Estimated by a model fitted to DFT

aluminium arsenide (AlAs), Ga atom occupying an Al lattice site next to the H interstitial by ML-predicted HSE06 hybrid DFT (remark: shallow levels aren't counted) => transition level (1-/1+) above Ev 1.06 eV